Throughout this document, values are a machine-learned model's estimates of what the named functional would produce, not calculations or measurements. Some random noise has been added.

Turning to the Ag(001)-on-molybdenum disilicide-structured WSi2(001) interface carrying chlorine at 11.9 atoms per nm² (remark: not checked against measurements), the ML-estimated DFT (r2SCAN) work of separation (relaxed separated slabs minus the joined interface, per unit area, with the impurity on its preferred side) amounts to 0.8 J/m^2.
With the ML-estimated hybrid DFT (HSE06) functional, the binding energy (positive if they attract) (between neutral defects) for the Mo_i–Co_Ga complex in monoclinic Ga2O3 works out to about 2.3 eV.
For the Eb (neutral defects, positive means attraction) for interstitial F next to interstitial F in 2H-WS2 (P63/mmc), the ML-estimated hybrid DFT (HSE06) value is about 1.00 eV.
This section concerns In(101) on C-ended ζ-Fe2N-structured W2C(110) with 0.44 ML of boron trapped beneath the film (remark: this method has passed no lab check, and failed one on pairs that react), whose relaxed separation energy per unit area in ML-estimated r2SCAN+rVV10 is 1.4 J/m^2.
